Estimated by a model fitted to DFT

alpha-aluminium oxide [R-3c, #167], complex of substitutional lithium on the aluminum site and substitutional carbon on the oxygen site (LiAl–CO) by ML-predicted HSE06 (remark: shallow levels aren't counted) => (6+/5+) charge transition level above the VBM 0.05 eV
cubic Y2O3 [Ia-3], interstitial Cu next to interstitial H by ML-HSE06 (remark: shallow levels aren't counted) => (0/2-) charge transition level above the VBM 5.18 eV
β-gallia, complex of the chromium interstitial and substitutional silicon on the oxygen site (Cr(i)–Si(O)) by estimated HSE06 (remark: shallow levels aren't counted) => (7+/6+) charge transition level above the VBM 0.77 eV
wurtzite gallium(III) nitride, complex of the manganese interstitial and substitutional phosphorus on the nitrogen site (Mn(i)–P(N)) by ML-HSE06 (remark: shallow levels aren't counted) => (3+/2+) charge transition level above the VBM 0.76 eV
MgO [Fm-3m], C on Mg's site next to interstitial H by ML-estimated HSE06 (remark: shallow levels aren't counted) => (2-/3-) charge transition level above the VBM 6.14 eV
diamond cubic silicon, complex of the fluorine interstitial and the chlorine interstitial (F(i)–Cl(i)) by surrogate HSE06 (remark: shallow levels aren't counted) => (2+/0) charge transition level above the VBM 0.22 eV
m-hafnium dioxide, complex of substitutional zirconium on the hafnium site and substitutional niobium on the hafnium site (ZrHf–NbHf) by ML-predicted HSE06 (remark: shallow levels aren't counted) => (+/0) charge transition level above the VBM 3.75 eV
h-BN [P63/mmc], Si on B's site next to Ti on B's site by ML-predicted HSE06 (remark: shallow levels aren't counted) => (2+/+) charge transition level above the VBM 1.79 eV
monoclinic zirconium oxide [P2_1/c, #14], complex of the cobalt interstitial and substitutional indium on the zirconium site (Co(i)–In(Zr)) by estimated HSE06 (remark: shallow levels aren't counted) => (3+/2+) charge transition level above the VBM 0.11 eV
beta-silicon nitride [P6_3/m, #176], complex of substitutional tin on the silicon site and antisite silicon on the nitrogen sublattice (SnSi–SiN) by ML-estimated HSE06 (remark: shallow levels aren't counted) => (+/-) charge transition level above the VBM 2.62 eV
fluorite calcium fluoride, complex of substitutional zirconium on the calcium site and substitutional titanium on the calcium site (ZrCa–TiCa) by ML-HSE06 (remark: shallow levels aren't counted) => (2+/+) charge transition level above the VBM 6.64 eV
wurtzite AlN [P63mc], Fe on Al's site next to a vacancy of N by ML-predicted HSE06 (remark: shallow levels aren't counted) => (+/0) charge transition level above the VBM 2.17 eV